Estimated by a model fitted to DFT

2H-tungsten diselenide, pair made of C on the W site and a W-site vacancy by ML-estimated HSE → pair binding energy (C_{W}⁻ + V_{W}⁻ → (C_{W}–V_{W})²⁻, energy cost of separating the pair) 0.69 eV
ordered Hf₀.₅Zr₀.₅O₂ (Pc, no. 7), pair made of Ba on the Zr site and P on the Zr site, compositionally ordered alloy by ML-estimated HSE → pair binding energy (Ba_{Zr}²⁻ + P_{Zr}⁻ → (Ba_{Zr}–P_{Zr})³⁻, energy cost of separating the pair) 0.45 eV
m-zirconium dioxide, pair made of C on the O site and In on the Zr site by ML-HSE → pair binding energy (C_{O}²⁺ + In_{Zr}⁻ → (C_{O}–In_{Zr})⁺, energy cost of separating the pair) 1.04 eV
IGZO (P2/m, no. 10), pair made of Al on the In site and Mg on the Zn site, compositionally ordered alloy by surrogate HSE → pair binding energy (Al_{In}⁰ + Mg_{Zn}⁰ → (Al_{In}–Mg_{Zn})⁰, energy cost of separating the pair) 0.02 eV
α-quartz silicon dioxide, pair made of C on the O site and Zn on the Si site by ML-HSE → pair binding energy (C_{O}⁻ + Zn_{Si}²⁻ → (C_{O}–Zn_{Si})³⁻, energy cost of separating the pair) -1.6 eV